Approximate values from a learned model for known or invented materials:

When PmAlO3 (I4/mcm) is calculated with ML-DFT (r2SCAN), the isotropic average of the lattice thermal conductivity tensor at 300 K without isotopic disorder (phonon Boltzmann equation, r2SCAN meta-GGA) is 9.0 W m⁻¹ K⁻¹.
We ran ML-r2SCAN+rVV10 on tetragonal SnCaRb₂Te₄ (I-42m) (temperature: 300) and found that its isotropic average of the lattice thermal conductivity tensor at 300 K without isotopic disorder (phonon Boltzmann equation, r2SCAN meta-GGA) is 0.69 W m⁻¹ K⁻¹.
We ran ML-DFT (r2SCAN) on tetragonal ZnBa₃O₄ (I4/mcm) and found that its isotropic average of the lattice thermal conductivity tensor at 300 K without isotopic disorder (phonon Boltzmann equation, r2SCAN meta-GGA) is 1.76 W m⁻¹ K⁻¹.
We ran ML-r2SCAN+U on orthorhombic CrPO₄ (chromium phosphate) (Cmcm) (for T = 300 K) and found that its isotopically pure lattice thermal conductivity is 31.8 W m⁻¹ K⁻¹.
When Sn3Ir2Se3 (P3121) (at 300 K) is calculated with ML-DFT (r2SCAN), the isotopically pure lattice thermal conductivity is 6.2 W m⁻¹ K⁻¹.
When CrVO4-type iron vanadate (for T = 300 K) is calculated with ML-r2SCAN+U, the isotopically pure lattice thermal conductivity is 10.1 W m⁻¹ K⁻¹.
When rhombohedral HfBa₄O₆ (R-3c) (for T = 300 K) is calculated with ML-DFT (r2SCAN), the isotopically pure lattice thermal conductivity is 2.23 W m⁻¹ K⁻¹.
We ran ML-DFT (r2SCAN) on orthorhombic CaAl₂O₄ (monocalcium aluminate) (Cccm) and found that its isotropic average of the lattice thermal conductivity tensor at 300 K without isotopic disorder (phonon Boltzmann equation, r2SCAN meta-GGA) is 7.3 W m⁻¹ K⁻¹.
We ran ML-DFT (r2SCAN) on Mg3Zn3Cd4Se10 (P2/c) and found that its isotropic average of the lattice thermal conductivity tensor at 300 K without isotopic disorder (phonon Boltzmann equation, r2SCAN meta-GGA) is 3.19 W m⁻¹ K⁻¹.
When monoclinic CrSbS₄ (C2/m) (for T = 300 K) is calculated with ML-DFT (r2SCAN), the isotopically pure lattice thermal conductivity is 18.5 W m⁻¹ K⁻¹.
We ran ML-DFT (r2SCAN) on trigonal Mg₅TeSe₄ (P3m1) (for T = 300 K) and found that its isotopically pure lattice thermal conductivity is 11.4 W m⁻¹ K⁻¹.
We ran ML-DFT (r2SCAN) on Mg2(SO4)S (P212121) (at 300 K) and found that its isotopically pure lattice thermal conductivity is 5.2 W m⁻¹ K⁻¹.
When Ca8Si2SnP4O16 (C2) (at 300 K) is calculated with ML-DFT (r2SCAN), the isotopically pure lattice thermal conductivity is 1.20 W m⁻¹ K⁻¹.
We ran ML-DFT (r2SCAN) on monoclinic Ga₃SbAs₂ (C2) (temperature: 300) and found that its isotropic average of the lattice thermal conductivity tensor at 300 K without isotopic disorder (phonon Boltzmann equation, r2SCAN meta-GGA) is 20.8 W m⁻¹ K⁻¹.
We ran ML-r2SCAN+rVV10 on trigonal Mg₅CaSb₄ (P-3m1) (for T = 300 K) and found that its isotopically pure lattice thermal conductivity is 1.71 W m⁻¹ K⁻¹.
When Au3TaS4 (P-43m) (at 300 K) is calculated with ML-r2SCAN+rVV10, the isotopically pure lattice thermal conductivity is 1.16 W m⁻¹ K⁻¹.